compound	symmetry	system	functional	CV/V [MJ/(m³ K)]
SrSn7SeO10	Pnma	at 300 K	ML-r²SCAN+rVV10	1.94
rhombohedral Dy1 Na1 Se2	R-3m	at 300 K	ML-r²SCAN+rVV10	1.59
orthorhombic Cl17 Fe6 La6	Pmma	at 300 K	ML-DFT-r2SCAN	1.58
PtSeSO7	Pmmn	at 300 K	ML-DFT-r2SCAN	2.05